Machine-learning estimates, not calculations

1. cubic FeNi₃ (110)/pyroxene-type BiGaO₃ (100) interface: surrogate r2SCAN+rVV10 (remark: this method failed a lab check: work of separation) work of separation 1.7 J/m²
2. film of Y (0001) on B-terminated Ta₂B (001) (CuAl2 structure): surrogate r2SCAN+rVV10 (remark: this method has passed no lab check, and failed one on pairs that react) work of separation 3.49 J/m²
3. orthorhombic Mo₂C (101)/hexagonal K₃Bi (0001) interface: surrogate r2SCAN+rVV10 (remark: this method failed a lab check: work of separation) work of separation 1.11 J/m²
4. cubic Ge (110)/rhombohedral Bi₂Te₃ (0001) interface: surrogate r2SCAN+rVV10 work of separation 0.38 J/m²
5. tetragonal TiAl (001)/tetragonal PtS (101) interface: surrogate r2SCAN+rVV10 (remark: this method failed a lab check: work of separation) work of separation 3.88 J/m²
6. hexagonal Pt₂B (0001)/cubic BaMoO₃ (110) interface: surrogate r2SCAN+rVV10 work of separation 1.44 J/m²
7. orthorhombic CuTe (001)/cubic YZn (111) interface: surrogate r2SCAN+rVV10 work of separation 1.62 J/m²
8. cubic HfB₁₂ (100)/hexagonal ZrB₂ (11-20) interface: surrogate r2SCAN+rVV10 work of separation 4.58 J/m²
9. D03 Fe₃Al (110)/tetragonal PrOI (001) interface: surrogate r2SCAN+rVV10 (remark: this method failed a lab check: work of separation) work of separation 0.35 J/m²
10. tetragonal Hf₂Si (001)/body-centered tetragonal In (001) interface: surrogate r2SCAN+rVV10 work of separation 2.69 J/m²
11. hexagonal LaGa₂ (0001)/cubic PbSe (111) interface: surrogate r2SCAN+rVV10 (remark: this method failed a lab check: work of separation) work of separation 1.94 J/m²
12. P21 Te2O5(100) on R-3m Ba2PCl(0001): surrogate r2SCAN+rVV10 work of separation 1.17 J/m²